Estimates, from a fitted model

Columns: ML-estimated energy gap [eV]; ML-estimated formation energy [eV/atom]; ML-estimated hardness [GPa]
BaH4I2O2 | 5.0 -1.4 0.90
Ca$_{3}$Sc$_{2}$Cu$_{2}$N$_{2}$O$_{5}$ | 2.3 -2.4 6.1
CeSr$_{2}$SbO$_{6}$ | 2.4 -3.0 8.3
Dy$_{4}$GaSbO$_{9}$ | 4.0 -3.2 7.9
GeSeS (C2/m) | 2.4 -0.40 1.21
Sr$_{2}$SnTe$_{2}$S$_{2}$ | 1.3 -1.4 1.77
V$_{2}$Pb$_{4}$S$_{6}$O$_{21}$ | 3.1 -1.6 2.16
Tl3Br4Pb3Cl5 | 3.2 -1.1 0.273
Rb$_{1.99}$Cs$_{0.01}$ReH$_{9}$ | 5.5 -0.24 1.03
Ca$_{6}$MnFe$_{3}$Sb$_{3}$O$_{19}$ | 1.9 -2.4 9.6
RbInTe$_{2}$ | 1.9 -0.8 0.90
Sr2CuLi2(SeO)2 | 2.4 -2.0 3.54
Ni$_{8}$SO$_{7}$ | 2.8 -1.2 5.2
Cs$_{4}$FeS$_{3}$ (P$\bar{1}$) | 2.0 -1.2 0.82
LaBiAs$_{2}$O$_{8}$ | 3.9 -2.0 4.63
Ba$_{4}$As$_{2}$S (I$\bar{4}$2d) | 1.2 -1.5 1.95
Bi$_{0.7}$Dy$_{0.3}$VO$_{4}$ | 2.6 -2.3 4.99
La0.22Ba0.78TiO3 | 3.4 -3.5 7.4
Cs$_{2}$Tl$_{2}$Bi$_{2}$Te$_{7}$ | 0.53 -0.47 0.73
Ba$_{3}$Ho$_{2}$(TaS$_{4}$)$_{4}$ | 1.5 -1.7 2.61
Sc$_{0.04}$Cr$_{0.96}$VO$_{4}$ | 2.6 -2.4 9.9
Sr3BiB3O8.96S0.04 (P63cm) | 3.5 -2.8 5.0
Zn$_{2}$GeSiAs$_{4}$ | 1.5 -0.23 7.7
Cs$_{0.94}$Rb$_{0.06}$TeI$_{3}$ | 1.4 -0.8 0.59
Sc$_{1.92}$In$_{0.08}$O$_{3}$ | 6.0 -3.9 11.5
NaZnO$_{2}$ | 3.1 -1.6 3.01
DyCuO$_{2}$ | 3.4 -2.6 4.92
TiSeO | 0.51 -2.2 3.36
Pt(TeO$_{4}$)$_{2}$ | 2.2 -0.9 9.0
InAs0.77P0.23 | 0.58 -0.31 4.01
Zr$_{1.8}$Ta$_{0.2}$N$_{3.03}$O$_{0.12}$ | 1.8 -1.7 17.7
Ca$_{2}$ScOsO$_{6}$ | 1.4 -2.8 11.2